Room-temperature ML-estimated bandgap of hexagonal LiI₀.₅Cl₀.₅O₃ (space group P6₃): 5.87 electronvolts
Room-temperature ML-estimated bandgap of CuHg(PSe₃)₂: 1.15 electronvolts
Room-temperature ML-estimated bandgap of NiNbO₃: 2.48 electronvolts
Room-temperature ML-estimated bandgap of DyFeN0.15O2.85: 1.60 electronvolts
Room-temperature ML-estimated bandgap of Na3Y2I9: 3.28 electronvolts
Room-temperature ML-estimated bandgap of AgGa₀.₂₈In₀.₇₂Te₂: 0.98 electronvolts
Room-temperature ML-estimated bandgap of ErCd₃Mn₂As₃O₁₆: 2.35 electronvolts
Room-temperature ML-estimated bandgap of MnBi₂Te₃.₇₅S₀.₂₅: 0.11 electronvolts
Room-temperature ML-estimated bandgap of BaSe₀.₉S₀.₁: 3.57 electronvolts
Room-temperature ML-estimated bandgap of MgGe₀.₉Ba₀.₁O₃: 4.89 electronvolts
Room-temperature ML-estimated bandgap of Fe0.6Mn0.4S (space group Fm-3m): 1.30 electronvolts
Room-temperature ML-estimated bandgap of GeCdZn₂S₄: 2.70 electronvolts